Estimated by a model fitted to DFT

According to ML-estimated r2SCAN+rVV10, Ba3SiO5(001)/Ag2BaSnSe4(001) has a work of separation W_sep of 0.92 J/m^2.
At the ML-estimated r2SCAN+rVV10 level, Pt(100)/BaCu2O2(001) (remark: this method failed a lab check: work of separation) shows a work of separation W_sep of 1.86 J/m^2.
According to ML-estimated r2SCAN+rVV10, Pmn21 Cu2HgSiS4(010) on R-3m NaN3(11-20) has a work of separation W_sep of 0.29 J/m^2.
According to ML-estimated r2SCAN+rVV10, P-3m1 MgBr2(0001) on Fm-3m Cs2SnCl6(111) has a work of separation W_sep of 0.22 J/m^2.
At the ML-estimated r2SCAN+rVV10 level, Al(001) on C(110) (diamond structure) (remark: this method failed its lab check) shows a work of separation W_sep of 4.17 J/m^2.
At the ML-estimated r2SCAN+rVV10 level, RhSi(110)/Nb3S4(10-10) shows a work of separation W_sep of 1.77 J/m^2.
According to ML-estimated r2SCAN+rVV10, Pnnm In4Te3(010) on P-4m2 CdZnTe2(100) [zincblende (110)] has a work of separation W_sep of 0.29 J/m^2.
At the ML-estimated r2SCAN+rVV10 level, fcc Co(100)/BaSnO3(110) (remark: this method failed a lab check: work of separation) shows a work of separation W_sep of 2 J/m^2.
According to ML-estimated r2SCAN+rVV10, cubic GaN(110)/Na2PtO2(001) has a work of separation W_sep of 1.96 J/m^2.
At the ML-estimated r2SCAN+rVV10 level, BaSiO3(001)/Cs2HgO2(001) shows a work of separation W_sep of 0.48 J/m^2.
At the ML-estimated r2SCAN+rVV10 level, HfB2(0001)/TiSi2(001) [Fddd] shows a work of separation W_sep of 4.62 J/m^2.
At the ML-estimated r2SCAN+rVV10 level, Rh(100)/Zn2SnO4(001) [spinel (100)] (remark: this method failed a lab check: work of separation) shows a work of separation W_sep of 2.2 J/m^2.
At the ML-estimated r2SCAN+rVV10 level, Bi2SiO5(110)/Sr2Ge(001) shows a work of separation W_sep of 1.94 J/m^2.
According to ML-estimated r2SCAN+rVV10, Pb(110)/BaNiF6(10-10) (remark: this method failed a lab check: work of separation) has a work of separation W_sep of 1.61 J/m^2.
At the ML-estimated r2SCAN+rVV10 level, WC(11-20)/RbErO2(0001) (remark: this method failed a lab check: work of separation) shows a work of separation W_sep of 0.43 J/m^2.
According to ML-estimated r2SCAN+rVV10, β-W(110)/ScNi2(100) has a work of separation W_sep of 4.72 J/m^2.
According to ML-estimated r2SCAN+rVV10, Rh(100)/PrMg(110) has a work of separation W_sep of 4.19 J/m^2.
According to ML-estimated r2SCAN+rVV10, Ni3P(110)/Nb3Ge(111) has a work of separation W_sep of 3.67 J/m^2.
At the ML-estimated r2SCAN+rVV10 level, ZnAl2O4(100)/LaOF(001) shows a work of separation W_sep of 2.86 J/m^2.
According to ML-estimated r2SCAN+rVV10, Fm-3m Co2MnSi(110) on Cmcm Pd3Te2(010) has a work of separation W_sep of 2.44 J/m^2.
According to ML-estimated r2SCAN+rVV10, Na(110) bonded to rutile-structured SiO2(110) (remark: this method failed a lab check: a work of adhesion's change between two substrates) has a work of separation W_sep of 0.97 J/m^2.
According to ML-estimated r2SCAN+rVV10, P63/mmc Sc2O2S(0001) on P-3m1 Nd2O2S(0001) has a work of separation W_sep of 0.85 J/m^2.
According to ML-estimated r2SCAN+rVV10, HfRu(100)/NiSi(001) has a work of separation W_sep of 4.48 J/m^2.
According to ML-estimated r2SCAN+rVV10, V(110) bonded to LiYF4(101) (remark: this method failed a lab check: a work of adhesion's change between two substrates) has a work of separation W_sep of 0.76 J/m^2.
According to ML-estimated r2SCAN+rVV10, ZrS3(001)/ferroelectric orthorhombic HfO2(110) has a work of separation W_sep of 0.69 J/m^2.
At the ML-estimated r2SCAN+rVV10 level, PtS(101)/CdCN2(01-12) shows a work of separation W_sep of 0.81 J/m^2.
According to ML-estimated r2SCAN+rVV10, Cu(110)/NdN(100) (remark: this method failed a lab check: work of separation) has a work of separation W_sep of 1.95 J/m^2.
According to ML-estimated r2SCAN+rVV10, CaHCl(001)/BaI2(100) has a work of separation W_sep of 0.2 J/m^2.
According to ML-estimated r2SCAN+rVV10, TiRe(110)/Bi(0001) has a work of separation W_sep of 2.18 J/m^2.
At the ML-estimated r2SCAN+rVV10 level, MgSb2O6(100)/BaMg2Sb2(10-11) shows a work of separation W_sep of 0.96 J/m^2.
At the ML-estimated r2SCAN+rVV10 level, LaGaO3(001)/hexagonal GaN(11-20) shows a work of separation W_sep of 1.61 J/m^2.
According to ML-estimated r2SCAN+rVV10, Sn(101)/RaF2(111) (remark: this method failed a lab check: work of separation) has a work of separation W_sep of 0.66 J/m^2.